Task: estimate the ML-r2SCAN+rVV10 result for hexagonal LiPd (0001) on a cubic TiRe (110) substrate (remark: this method failed a lab check).
Answer: work of separation 4.04 J m⁻²

Task: estimate the ML-r2SCAN+rVV10 result for orthorhombic Ba<sub>2</sub>PdF<sub>6</sub> (100) on a W (110) (Im-3m) substrate (remark: this method failed a lab check).
Answer: work of separation 1.72 J m⁻²

Q: What does ML-r2SCAN+rVV10 give for P4/nmm BaZrN2(001) on P4/nmm BiOF(001) (remark: this method failed a lab check)?
A: The work of separation is 0.62 J m⁻².

Q: What does ML-r2SCAN+rVV10 give for trigonal Sb<sub>2</sub>Te (0001) on a cubic LaAlO<sub>3</sub> (110) substrate (remark: this method failed a lab check)?
A: The work of separation is 0.39 J m⁻².

Task: estimate the ML-r2SCAN+rVV10 result for hexagonal K<sub>3</sub>As (0001) on a tetragonal PbF<sub>4</sub> (001) substrate (remark: this method failed a lab check).
Answer: work of separation 2.73 J m⁻²

Task: estimate the ML-r2SCAN+rVV10 result for tetragonal MoSi<sub>2</sub> (001) on a hexagonal CdS (10-10) substrate (remark: this method failed a lab check).
Answer: work of separation 1.03 J m⁻²

Task: estimate the ML-r2SCAN+rVV10 result for tetragonal Sr<sub>3</sub>SiO<sub>5</sub> (110) on an orthorhombic GeS (100) substrate (remark: this method failed a lab check).
Answer: work of separation 0.82 J m⁻²

Q: What does ML-r2SCAN+rVV10 give for I4/mcm CoSn2(101) on P63/mmc Mg(10-10) (remark: this method failed a lab check)?
A: The work of separation is 1.48 J m⁻².

Task: estimate the ML-r2SCAN+rVV10 result for P63/mmc Zr(0001) on Cmc21 Si2N2O(010) (remark: this method failed a lab check).
Answer: work of separation 3.32 J m⁻²

Q: What does ML-r2SCAN+rVV10 give for cubic YIr<sub>2</sub> (111) on a cubic Cr (111) substrate (remark: this method failed a lab check)?
A: The work of separation is 4.43 J m⁻².

Task: estimate the ML-r2SCAN+rVV10 result for hexagonal NiSb (0001) on a cubic RbBr (100) substrate (remark: this method failed a lab check).
Answer: work of separation 0.54 J m⁻²

Task: estimate the ML-r2SCAN+rVV10 result for tetragonal MgSiAs<sub>2</sub> (101) on a cubic NaCl (100) substrate (remark: this method failed a lab check).
Answer: work of separation 0.30 J m⁻²

Task: estimate the ML-r2SCAN+rVV10 result for P63/mmc C(0001) on P6/mmm BaAg5(11-21) (remark: this method failed a lab check).
Answer: work of separation 0.55 J m⁻²

Task: estimate the ML-r2SCAN+rVV10 result for trigonal CaI<sub>2</sub> (0001) on a monoclinic La<sub>2</sub>SiO<sub>5</sub> (100) substrate (remark: this method failed a lab check).
Answer: work of separation 0.28 J m⁻²

Task: estimate the ML-r2SCAN+rVV10 result for C2/c ZnSiO3(100) on R-3m BaTiF6(11-20) (remark: this method failed a lab check).
Answer: work of separation 0.63 J m⁻²

Q: What does ML-r2SCAN+rVV10 give for tetragonal ZrSiO<sub>4</sub> (100) on a hexagonal Ti<sub>2</sub>AlC (0001) substrate (remark: this method failed a lab check)?
A: The work of separation is 2.78 J m⁻².